Machine-learning estimates, not calculations

η′-Cu₆Sn₅(100)/rock-salt KI(110) / surrogate r²SCAN+rVV10 (remark: this method failed a lab check: work of separation) / work of separation: 0.48 J/m²
monoclinic Hf₂Te(001)/half-Heusler YNiSb(110) / surrogate r²SCAN+rVV10 (remark: this method failed a lab check: work of separation) / work of separation: 1.33 J/m²
orthorhombic GeSe(001)/orthorhombic ZnSb(100) / surrogate r²SCAN+rVV10 / work of separation: 0.31 J/m²
tetragonal Zr₃Te(110)/C40 TaGe₂(10-10) / surrogate r²SCAN+rVV10 / work of separation: 4.08 J/m²
cubic ScAl₃(100)/α-NdB₃O₆(10-1) / surrogate r²SCAN+rVV10 (remark: this method failed a lab check: work of separation) / work of separation: 0.9 J/m²
B2 ErMg(111)/bcc Mo(111) / surrogate r²SCAN+rVV10 / work of separation: 3.59 J/m²
Pnma Ir2Si(001) on Fm-3m Co2FeAl(111) / surrogate r²SCAN+rVV10 / work of separation: 4.18 J/m²
bcc Ta(110)/C15 YNi₂(100) / surrogate r²SCAN+rVV10 / work of separation: 3.8 J/m²
tetragonal BaTe₂(100)/cubic C(111) / surrogate r²SCAN+rVV10 / work of separation: 1.73 J/m²
P63mc GaN(0001)A on R-3 ScCl3(0001) / surrogate r²SCAN+rVV10 / work of separation: 0.72 J/m²
hexagonal SrPd₅(11-21)/tetragonal PdHg(101) / surrogate r²SCAN+rVV10 / work of separation: 2.32 J/m²
hexagonal Be(0001)/paraelectric BaAl₂O₄(0001) / surrogate r²SCAN+rVV10 (remark: this method failed a lab check: work of separation) / work of separation: 1.19 J/m²
orthorhombic Ru₅Si₃(010)/hexagonal NbSe₂(0001) / surrogate r²SCAN+rVV10 / work of separation: 1.52 J/m²
cubic MgAg(100)/rhombohedral Ni₃C(10-14) / surrogate r²SCAN+rVV10 / work of separation: 3.14 J/m²
orthorhombic CaTi₂O₄(001)/cubic CeO₂(110) / surrogate r²SCAN+rVV10 (remark: this method failed a lab check: work of separation) / work of separation: 2.1 J/m²
α-AlAsO₄(01-12)/cubic C(110) / surrogate r²SCAN+rVV10 / work of separation: 1.55 J/m²